Machine-learning estimates for possibly hypothetical materials (not simulated directly).

Formula; Symmetry; Functional; Hole mass [m_e]
MgCdPdO4; Imma; ML-DFT-r2SCAN; 1.92